Estimates, from a fitted model

Columns: ML-estimated thermal conductivity k [W/(m K)]; ML-estimated melting temperature T_m [K]
MgNa2Se2: 2.06 1200
Fe2La5Te2: 1.20 1300
Ba3Se7Zr2: 0.69 1700
BiCl2SeV: 1.17 940
Cu3TaS3.64Se0.36: 2.86 1400
P4PtSi3: 10.3 1500
BiCoNa: 5.5 900
LiYbS2 (lithium ytterbium sulfide) [R-3m]: 2.60 1700
CaO6Pd3Sr2: 3.42 1700
MgTe0.9O0.1: 2.56 1400
Ba0.0006Sr1.008Mg0.984Mn0.0024Fe0.005C2O6: 3.64 1300
Cu3NbS3.91Se0.09: 3.77 1400
DyNaTe2 [Fm-3m]: 1.73 1600
AsSnSr: 11.1 1300
NdIrSe2O: 2.37 1600
Gd4O12Si3 [I-43d]: 3.32 2100